V2SBr2O11 has a room-temperature ML-estimated band gap E_g of 2.35 eV.

<!-- Rb2BaTa2O7 ML-estimated band gap: 3.33 eV -->

The room-temperature ML-estimated band gap for Rb2AgBiBr5.9I0.1 is approximately 2.05 electronvolts.

Take the ML-estimated band gap of K3Ga3Ge6.86Si0.14S20 to be 3.5 eV.

The accepted ML-estimated fundamental gap of HoHg4As0.8Br5.2 is 2.4 eV.

IIRC the ML-estimated fundamental gap of MgAl2SnSe6 is around 1.99 electronvolts.

Update: BaLiSb3Se6 ML-estimated band gap is 0.44 eV.

K0.03Ag0.97IO3 is described by an ML-estimated band gap of 2.27 eV.

Bear in mind that Nd3GaCuSe7 has an ML-estimated band gap of 1.9 eV.

For Li2MgGe, the room-temperature ML-estimated fundamental band gap is 1.14 electron volts.

The ML-estimated energy gap of ScCr0.8Mo0.2N2 [R-3m] is 0.8 eV (room temperature).

<!-- H12C2N5Cl5 ML-estimated fundamental gap: 5.98 eV -->